Machine-learning estimates, not calculations

4H-silicon carbide (space group P63mc, No. 186), In_{Si}–Al_{Si} center by ML-estimated HSE06 hybrid DFT -> binding energy (positive if they attract) (Fermi level at the conduction band's bottom) -0.49 eV
wurtzite gallium(III) nitride (space group P63mc, No. 186), S_{N}–Nb_{Ga} center by surrogate HSE06 hybrid DFT -> binding energy (positive if they attract) (Nb_Ga(+2) + S_N(+1) → Nb_Ga–S_N(+3)) -1.18 eV
silicon-I, Cl_{i}–Zr_{Si} center by ML-predicted HSE06 hybrid DFT (remark: shallow levels aren't counted) -> transition level below conduction band (+1/0) 0 eV
orthorhombic hafnia (space group Pca21, No. 29), P_{O}–F_{O} center by surrogate HSE06 hybrid DFT -> binding energy (positive if they attract) (F_O(+1) + P_O(+5) → F_O–P_O(+6)) -0.57 eV
alpha-Al2O3 (space group R-3c), C on Al's site next to Sn on Al's site by surrogate HSE06 hybrid DFT (remark: shallow levels aren't counted) -> transition level above valence band (+2/+1) 4.38 eV
wurtzite aluminum nitride, Ga_{Al}–Fe_{Al} center by surrogate HSE06 hybrid DFT -> binding energy (positive if they attract) (Fe_Al(0) + Ga_Al(0) → Fe_Al–Ga_Al(0)) -0.02 eV
α-quartz silicon dioxide, Li_{i}–V_{O} center by estimated HSE06 hybrid DFT -> binding energy (positive if they attract) (between neutral defects) 1.42 eV